Estimated by a model fitted to DFT

[surrogate HSE] baddeleyite-type HfO2, complex of substitutional tantalum on the hafnium site and substitutional titanium on the hafnium site: association energy for Ta_Hf⁻ + Ti_Hf⁻ -> (Ta_Hf-Ti_Hf)²⁻ (energy cost of separating the pair) = 0.01 eV
[surrogate HSE] 4H-SiC, complex of substitutional chlorine on the carbon site and substitutional chlorine on the carbon site: association energy for Cl_C⁻ + Cl_C⁰ -> (Cl_C-Cl_C)⁻ (energy cost of separating the pair) = 0.93 eV